Output of a DFT surrogate (not first-principles results):

compound, space group, theory, vibrational free energy (1000 K) [meV/atom]
rhombohedral SrAcON, R3m, ML-DFT (r2SCAN), -360
triclinic Cd2Ag2GeSe4S, P-1, ML-r2SCAN+rVV10, -493
cubic BaHfF7, Pa-3, ML-DFT (r2SCAN), -328
rhombohedral Cs3CaInF9, R-3c, ML-r2SCAN+rVV10, -412
HfIn2La2, I4/mmm, ML-DFT (r2SCAN), -536
monoclinic UIr2O6, C2/m, ML-r2SCAN+rVV10, -210
trigonal Rb2In4O7, P-31m, ML-DFT (r2SCAN), -290
orthorhombic Mg4SbNS, Cmcm, ML-r2SCAN+rVV10, -297
Zr4TiC5, I4/m, ML-DFT (r2SCAN), -182
monoclinic Sn5TeS4, C2/m, ML-r2SCAN+rVV10, -503
HfCrTeO6, P312, ML-DFT (r2SCAN), -185
monoclinic Mg3SnBrCl7, C2/m, ML-r2SCAN+rVV10, -406
triclinic SrAg2SnSeS3, P1, ML-DFT (r2SCAN), -470
orthorhombic K2As2P, Fmmm, ML-r2SCAN+rVV10, -456
rhombohedral NiCo4RhS8, R3m, ML-DFT (r2SCAN), -269
tetragonal ZnAl2Te4, I-4, ML-r2SCAN+rVV10, -438
orthorhombic LaScO3, Pnma, ML-DFT (r2SCAN), -246
monoclinic CuGa3O6, C2/m, ML-DFT (r2SCAN), -188
orthorhombic Ca2ZnF6, Cmce, ML-r2SCAN+U, -284
monoclinic CsAg2(OH)3, P21/m, ML-DFT (r2SCAN), -207
orthorhombic AlMoO4, Cmmm, ML-r2SCAN+U, -151
triclinic Ca4Mg3In6O16, P-1, ML-DFT (r2SCAN), -230
cubic MoCoTe, Pm-3m, ML-DFT (r2SCAN), -382
trigonal Cr2V3Te, P3m1, ML-r2SCAN+rVV10, -339
VSc10, Fd-3m, ML-DFT (r2SCAN), -395
rhombohedral Ag2TiTeO6, R3, ML-DFT (r2SCAN), -267
ScFeO, R-3m, ML-DFT (r2SCAN), -266
rhombohedral Li3Dy2I9, R-3c, ML-r2SCAN+rVV10, -549
monoclinic Sc2CrO6, C2/c, ML-DFT (r2SCAN), -198
orthorhombic Li3Sb, Pmmn, ML-DFT (r2SCAN), -323
monoclinic ZnZrSe3, P21/m, ML-r2SCAN+rVV10, -433
cubic Sn6ZnAu, Pm-3, ML-DFT (r2SCAN), -548